Estimates, from a fitted model

For each compound: ML-estimated thermal conductivity [W m⁻¹ K⁻¹]; ML-estimated bulk modulus [GPa]
La0.92Pr0.08TeCl | 1.02 57
Ba7Se8 (No. 12) | 4.01 40.1
HgAg2SnS4 | 0.72 49.3
Al0.26In0.74As | 7.0 63
Ni1.02O1.98S0.02 | 31.4 79
Li0.84Ag0.16InSe2 | 2.19 35.7
CdH2 | 3.70 28.4
Li0.93Ag0.07InSe2 | 2.86 35.0
Cs2HfAg10Se8 | 0.219 38.1
ordered Cd2Te1.5Se2.5Si | 0.80 34.3
Er2ZrS5 | 1.57 90
Ho3TaS7 | 0.85 78
C2.85Tl0.15H4ON2 | 2.78 13.2
Fe0.26Sc1.74O3 | 6.4 191
CaSnSb2 | 9.6 42.0
TlPS2 | 1.13 18.5